Estimated by a model fitted to DFT

Compound, Functional, Remark, Work of separation [J/m²]
cubic YZn(110) on top of cubic SnF3(110), estimated r2SCAN+rVV10, this method failed a lab check: work of separation, 2.5
Pm-3m ZrRh3(100) on I4/mmm Ba2HfS4(001), estimated r2SCAN+rVV10, this method failed a lab check: work of separation, 1.7
Fm-3m Au(110) on R3m InSe(0001), estimated r2SCAN+rVV10, this method failed a lab check: work of separation, 0.6
B2 TbMg(100) on top of scheelite-type HfGeO4(001), estimated r2SCAN+rVV10, this method failed a lab check: work of separation, 3.2
tetragonal NbP(101) on top of cubic CsBr(110), estimated r2SCAN+rVV10, this method failed a lab check: work of separation, 0.6
Cu3Au(111) coating on Cu2O(111) (cuprite structure), estimated r2SCAN+rVV10, this method failed a lab check: a work of adhesion's change between two substrates, 1.9
CsCl-type YbPd(110) on top of orthorhombic P2O5(100), estimated r2SCAN+rVV10, this method failed a lab check: work of separation, 1
cubic RuAl(100) on top of monoclinic Nb2Se3(10-1), estimated r2SCAN+rVV10, -, 2.5
Ni(111) on AlF3(10−10) (rhombohedral trifluoride structure), estimated r2SCAN+rVV10, this method failed a lab check: a work of adhesion's change between two substrates, 0.7
tetragonal WSi2(001) on top of hexagonal Hf(10-11), estimated r2SCAN+rVV10, -, 4.4
cubic LaRu2(111) on top of hexagonal Nb4AlC3(0001), estimated r2SCAN+rVV10, -, 3
rhombohedral Bi2Te3(0001) on top of monoclinic PbTi3O7(001), estimated r2SCAN+rVV10, -, 0.3